Formula  Space group  Method  Conduction-band effective mass [m_e]
triclinic W2Rh2Mo4CrAl3O24  P-1  ML-r²SCAN+U  3.3
monoclinic AuFrH4  C2/c  ML-r2SCAN  0.76
monoclinic In2BiCl8  C2/m  ML-r²SCAN+U+rVV10  1.54
triclinic Ge17H14NOP  P-1  ML-r²SCAN+rVV10  0.69
HfMg2Ta3O12  P-1  ML-r2SCAN  7.3
KRbMn3At8  R3m  ML-r²SCAN+U+rVV10  0.84
tetragonal Zr2HfO6  I41/amd  ML-r2SCAN  0.80
orthorhombic CsTiO5P  Pna21  ML-r2SCAN  8.6
rhombohedral MnTi2Pt3O12  R-3c  ML-r²SCAN+U  2.41
triclinic YFeCOCl4  P-1  ML-r²SCAN+rVV10  23.0
trigonal CrSrIO6  P312  ML-r2SCAN  1.16
monoclinic ZrSmF7  P21/c  ML-r2SCAN  9.3